Calculated results with some random noise added

crystal; space group; system; functional; remark; result
bixbyite indium sesquioxide; #206; Sn_In–N_O; approximate DFT-HSE06; -; (2+/+) double donor level above the valence band 1.31 eV
zinc-blende gallium(III) antimonide; #216; Ga_Sb–Ga_Sb; approximate DFT-HSE06; Ga_Sb(0) may not be converged; pair binding energy (EF at the VBM, positive = bound) -0.51 eV